# Learned estimates of DFT results

HfN(100)/single-layer MoS2 contact
functional: ML-r2SCAN+rVV10 with HSE06 band edges
remark: this method failed a lab check
electron Schottky barrier: 0.32 eV

monolayer TiS3 on Zn(0001)
functional: ML-r2SCAN+rVV10 with HSE06 band edges
remark: this method failed a lab check
electron Schottky barrier: 0.22 eV

Nb(110)/single-layer ZrSe2 contact
functional: ML-r2SCAN+rVV10 with HSE06 band edges
remark: this method failed a lab check
electron Schottky barrier: 0.35 eV

RuO2(110)/single-layer SnSe2 contact
functional: ML-r2SCAN+rVV10 with HSE06 band edges
remark: this method failed a lab check
electron Schottky barrier: 0.43 eV

Ni(111)/single-layer BiOBr contact
functional: ML-r2SCAN+rVV10 with HSE06 band edges
remark: this method failed a lab check
electron Schottky barrier: -0.49 eV

As(01-12)/single-layer GeSe contact
functional: ML-r2SCAN+rVV10 with HSE06 band edges
remark: this method failed a lab check
electron Schottky barrier: 1.17 eV

TiS2/single-layer Bi2Se3 contact
functional: ML-r2SCAN+rVV10 with HSE06 band edges
remark: this method failed a lab check
electron Schottky barrier: 0.35 eV

TiN(100)/single-layer ZrSe3 contact
functional: ML-r2SCAN+rVV10 with HSE06 band edges
remark: this method failed a lab check
electron Schottky barrier: 0.34 eV

monolayer HfS2 on Re(10-10)
functional: ML-r2SCAN+rVV10 with HSE06 band edges
remark: this method failed a lab check
electron Schottky barrier: 0.55 eV

ZrTe2/single-layer GeS contact
functional: ML-r2SCAN+rVV10 with HSE06 band edges
remark: this method failed a lab check
electron Schottky barrier: 1.81 eV

PtTe2/single-layer SnSe2 contact
functional: ML-r2SCAN+rVV10 with HSE06 band edges
remark: this method failed a lab check
electron Schottky barrier: 0.15 eV

Ru(10-11)/single-layer MoSSe (Se side down) contact
functional: ML-r2SCAN+rVV10 with HSE06 band edges
remark: this method failed a lab check
electron Schottky barrier: 0.98 eV